Crystal & Symmetry & System & Method & Remark & Result \\
\hline
amorphous Nb$_{32}$B$_{39}$H$_{29}$ (density 2.855 g/cm³) & - & - & ML-r2SCAN+rVV10 & a learned potential made the glass & elastic modulus 398 GPa \\
Bi$_{2}$O$_{2}$Se (103) grown on AlInAs$_{2}$ (100) [zincblende (110)] & - & - & ML-r2SCAN+rVV10 & this method failed a lab check & W$_{sep}$ 1.13 J/m2 \\
Sn$_{2}$ThS & P4/nmm, No. 129 & (100) slab & ML-r2SCAN+rVV10 & - & WF 3.90 eV \\
MoCeF$_{6}$ & P$\bar{4}$2m, No. 111 & (100) slab, from the bulk band edges & ML-hybrid DFT (HSE06) & - & E$_{vac}$ − E$_{VBM}$ 6.71 eV \\